U2Pd21B6 in Fm-3m by ML-DFT-r2SCAN -> E 139 GPa
Tb5ThAs6 in C2/m by ML-r2SCAN+rVV10 -> E 144 GPa
ScFe4As9P3 in Im-3 by ML-DFT-r2SCAN -> E 243 GPa
Pt3Cu6Ge in Pmmm by ML-r2SCAN+rVV10 -> E 164 GPa
Mn5W2S16 in P21/m by ML-r2SCAN+rVV10 -> E 57 GPa
LaTi2Rh2 in Pbam by ML-DFT-r2SCAN -> E 79 GPa
Y2CuPd3Si4 in P-4m2 by ML-DFT-r2SCAN -> E 140 GPa
In4Ag9Ir8 in Pmma by ML-DFT-r2SCAN -> E 151 GPa
MgHfZn2Ti2 in P-3m1 by ML-DFT-r2SCAN -> E 146 GPa
Na2Ni19Ti6O32 in R3m by ML-DFT-r2SCAN -> E 195 GPa
Ti4TaNb2 in P-1 by ML-DFT-r2SCAN -> E 96 GPa
La12V4Zn6InW10 in P3m1 by ML-DFT-r2SCAN -> E 83 GPa